Rough figures, taken from calculations and perturbed at random.

What does approximate DFT (r2SCAN) give for the upper bound on the migration barrier (in all three dimensions) of nitrogen diffusing interstitially in WS<sub>2</sub> (P6<sub>3</sub>/mmc, bulk 2H, charge state -1)? about 3.43 eV.
The approximate DFT (r2SCAN) upper bound on the migration barrier (in all three dimensions) for the tin–vacancy pair moving on the silicon sublattice in SiC (P6<sub>3</sub>mc, 4H, charge state -2, unpaired electrons: 2) is 3.62 eV.
The upper bound on the migration barrier (within the (0 1 0) plane) obtained with approximate DFT (r2SCAN) for the carbon–vacancy pair moving on the oxygen sublattice in HfO<sub>2</sub> (Pca2<sub>1</sub>, polar orthorhombic, charge state 0) is 1.7 eV.
With the approximate DFT (r2SCAN) functional, the upper bound on the migration barrier (in all three dimensions) for silicon diffusing interstitially in HfO<sub>2</sub> (Pca2<sub>1</sub>, polar orthorhombic, charge state 0) works out to 2.36 eV.
If approximate DFT (r2SCAN) is used for Ti migration by the interstitial mechanism in Ga2O3 (C2/m, β-phase, charge +4), the resulting upper bound on the migration barrier (in all three dimensions) is 2.03 eV.
With exchange and correlation described by approximate DFT (r2SCAN), the upper bound on the migration barrier (in all three dimensions) for He migration by the interstitial mechanism in HfO2 (P21/c, monoclinic, charge 0) is 3.01 eV.
The approximate DFT (r2SCAN) result for the upper bound on the migration barrier (in all three dimensions) of copper diffusing interstitially in ordered In<sub>0.5</sub>Ga<sub>0.5</sub>As (P-4m2, ordered zinc-blende, charge state +1) (remark: The lowest form's or the saddle's largest moves, in the smaller cell and then in HSE06, add up to over 0.8 Å, so HSE06's value is less sure) is about 0.64 eV.
For silver diffusing interstitially in ZnGaInO<sub>4</sub> (P2/m, ordered crystalline, charge state +1), the approximate DFT (r2SCAN) upper bound on the migration barrier (in all three dimensions) is about 3.6 eV.
Result for silicon diffusing interstitially in ZrO<sub>2</sub> (P2<sub>1</sub>/c, monoclinic, charge state +4), approximate DFT (r2SCAN) level, upper bound on the migration barrier (in all three dimensions): about 3.7 eV.
Method: approximate DFT (r2SCAN); property: upper bound on the migration barrier (in all three dimensions); structure: Sc migration by the vacancy mechanism in HfO2 (P21/c, monoclinic, on Hf's site, paired with a vacancy of Hf, charge -5) (remark: The guest and the vacancy have formal charges of one sign, so they may repel, and be kept together only by the definition); value: about 3.66 eV.
Property: upper bound on the migration barrier (in all three dimensions); system: sulfur diffusing interstitially in ZrO<sub>2</sub> (P2<sub>1</sub>/c, monoclinic, charge state +2); approximate DFT (r2SCAN) value: 2.94 eV.
For the upper bound on the migration barrier (in all three dimensions) of arsenic diffusing interstitially in GaN (P6<sub>3</sub>mc, wurtzite, charge state -1) (remark: In r2SCAN a form with the displaced host atom further from the guest, or the host further rearranged, lies up to 0.3 eV below the lowest compact form), approximate DFT (r2SCAN) yields about 1.78 eV.
Approximate DFT (r2SCAN) puts the upper bound on the migration barrier (in all three dimensions) for chlorine diffusing interstitially in ZrO<sub>2</sub> (P4<sub>2</sub>/nmc, tetragonal, charge state +1) (remark: r2SCAN's barrier changed by -1.27 eV from the smaller supercell to the larger, so it may not be converged in the cell's size; With this defect the whole of the smaller supercell can distort from the tetragonal structure, and fall in r2SCAN by 1.2 eV) at 1.36 eV.
For germanium diffusing interstitially in Ga<sub>2</sub>O<sub>3</sub> (C2/m, β-phase, charge state +4) (remark: In r2SCAN a form with the displaced host atom further from the guest, or the host further rearranged, lies up to 0.1 eV below the lowest compact form), we find the approximate DFT (r2SCAN) upper bound on the migration barrier (in all three dimensions) to be about 2.97 eV.
System: antimony diffusing interstitially in SnO (P4/nmm, tetragonal, charge state +1); functional: approximate DFT (r2SCAN); upper bound on the migration barrier (in all three dimensions): about 1.72 eV.
The entry for germanium diffusing interstitially in ZnO (P6<sub>3</sub>mc, wurtzite, charge state +2) (remark: In r2SCAN a form with the displaced host atom further from the guest, or the host further rearranged, lies up to 0.3 eV below the lowest compact form) records the approximate DFT (r2SCAN) upper bound on the migration barrier (in all three dimensions) as about 1.2 eV.
Evaluating the upper bound on the migration barrier (in all three dimensions) for platinum diffusing interstitially in ordered In<sub>0.5</sub>Ga<sub>0.5</sub>As (P-4m2, ordered zinc-blende, charge state +1, unpaired electrons: 1) (remark: The search reached its limit of time before it had tried every likely hop, so a lower path is likelier than usual) with approximate DFT (r2SCAN) gives about 0.75 eV.
For K migration by the interstitial mechanism in SnO (P4/nmm, tetragonal, charge +1), the approximate DFT (r2SCAN) upper bound on the migration barrier (in all three dimensions) is 1.57 eV.
